Estimates, from a fitted model

For each compound: ML-estimated band gap [eV]; ML-estimated Debye temperature θ_D [K]; ML-estimated Young's modulus [GPa]; ML-estimated mean atomic volume [Å³ per atom]
Ce0.84Dy0.16VO4: 1.93 400 120 14.50
Cr2 Hf1 O8: 2.20 350 80 14.11
PSe0.15S0.85: 2.54 210 21 24.1
LiIn0.95As0.05Se2: 2.50 220 37 25.7
Ba3 Cl2 S5 Tm2: 3.20 250 66 27.7
CsLaHgS3: 3.15 170 39 29.8
Ba2Na2NdB11O21: 4.61 400 65 12.00
In0.19Ga0.81Sb (F-43m): 0.53 250 74 29.5
Nb2 O12 Rb2 S3: 3.83 290 45 15.95
Ag3SBr0.2I0.8: 1.04 140 29 23.2
Eu2 K1 Se2: 1.75 200 47 32.7
Ag1 Br6 In1 Rb2: 2.41 150 25 32.9
hexagonal Be1 Sb2 Sr2 (P63/mmc): 0.99 240 60 30.0
Al0.74Ga0.26VTe2O8: 2.91 370 90 13.16
CsHo2Na2.94Cu0.06Se5: 2.22 210 48 28.2
Al0.1Ga0.9Sb: 0.84 270 80 28.5